Formula; Symmetry; Theory; Remark; Estimated bandgap [eV]
Ta2TiSi15; I4/m; ML-DFT (r2SCAN); -; 0.00
RbK2LuV2O8; Cmcm; ML-DFT (r2SCAN); -; 3.73
ZnPt(BO3)2; R-3; ML-DFT (r2SCAN); -; 2.64
Ba2Pd6InB; R-3m; ML-DFT (r2SCAN); -; 0.00
Pd2CuIn3; P4/mmm; ML-DFT (r2SCAN); -; 0.00
Li7Y7TaGaPd8; P21/c; ML-DFT (r2SCAN); -; 0.00
Zr3Ga4Al13; P4/mmm; ML-DFT (r2SCAN); -; 0.00
Ba2Fe4Te6Mo3S7; Pmc21; ML-r2SCAN+rVV10; -; 0.29
Ca2Cs3F7; Cmc21; ML-DFT (r2SCAN); -; 6.99
Tm5Co4Si14; P21/c; ML-DFT (r2SCAN); 4f levels left out; 0.00
Al3Au8Ga; R3m; ML-DFT (r2SCAN); -; 0.00
ScNiC2; P4/nmm; ML-DFT (r2SCAN); -; 0.00